Estimates, from a fitted model

ML-estimated incompressibility [GPa]
CeCu2Si0.37Ge1.63 | 100
HgSb | 40.0
SrZnO₃ | 107
Cu₂Ge | 122
Ti₀.₂Ir₀.₈O₂ | 292
CeIn₅Co₀.₈₅Ru₀.₁₅ | 78
RbI₃ | 6.3
RbGdTe₂ | 28.1